{"formula": "(001)-oriented Sr₃Sb₂O₆ surface", "sg": "P1̄", "case": "from the bulk band edges", "xc": "ML-r²SCAN", "ionization energy [eV]": 4.6}
{"formula": "(101̄4)-oriented CaNb₂O₃(PO₄)₂ surface", "sg": "R3̄c", "case": "from the bulk band edges", "xc": "ML-HSE", "ionization energy [eV]": 9.3}
{"formula": "Ga5C3N", "sg": "P63/mmc", "case": "(10-10) surface, from the bulk band edges", "xc": "ML-HSE", "ionization energy [eV]": 4.9}
{"formula": "magnesium sulfide (MgS)", "sg": "P6₃mc", "case": "(213̄0) surface plane, from the bulk band edges", "xc": "ML-r²SCAN+rVV10", "ionization energy [eV]": 6.8}
{"formula": "(110)-oriented Sb₃MgO₆ surface", "sg": "P2/m", "case": "from the bulk band edges", "xc": "ML-r²SCAN", "ionization energy [eV]": 5.6}
{"formula": "(001)-oriented CuGaCOBr₄ surface", "sg": "P1̄", "case": "from the bulk band edges", "xc": "ML-r²SCAN+rVV10", "ionization energy [eV]": 6.6}
{"formula": "silica (SiO₂)", "sg": "P4₁2₁2", "case": "(001) surface plane, from the bulk band edges", "xc": "ML-r²SCAN", "ionization energy [eV]": 9.9}
{"formula": "(100)-oriented Na₂MnSe₂O₇ surface", "sg": "Cmm2", "case": "from the bulk band edges", "xc": "ML-HSE", "ionization energy [eV]": 6.2}
{"formula": "titanium dioxide (TiO₂)", "sg": "P6₃/mmc", "case": "(0001) surface plane, from the bulk band edges", "xc": "ML-r²SCAN+rVV10", "ionization energy [eV]": 8.6}
{"formula": "(010)-oriented KMg₄P₃ surface", "sg": "Cmcm", "case": "from the bulk band edges", "xc": "ML-HSE", "ionization energy [eV]": 3.7}
{"formula": "calcium tellurite (CaTeO₃)", "sg": "P2₁/c", "case": "(101̄) surface plane, from the bulk band edges", "xc": "ML-r²SCAN+U", "ionization energy [eV]": 6.2}
{"formula": "PuTiO4", "sg": "Cmmm", "case": "(100) surface, from the bulk band edges", "xc": "ML-r²SCAN+U", "ionization energy [eV]": 6.3}